Within ML-r2SCAN+rVV10 with HSE06 band edges, P63/mmc Mg(0001) on R-3m NaScO2(0001) (remark: this method failed a lab check) is found to have an electron barrier of 4.79 eV. Within ML-r2SCAN meta-GGA, Na1 O4 P1 Rb2 [P21/m, #11] is found to have a static permittivity of 6.8. The (100) surface of Ga1 Mg1 Pd3 Ru4 Tb1 [F-43m, #216] was studied in ML-r2SCAN meta-GGA, where its work function equals 4.07 eV. Within ML-r2SCAN meta-GGA, the (121) surface of Ti4PtH4 [Immm] is found to have a surface energy of 1.66 J/m2.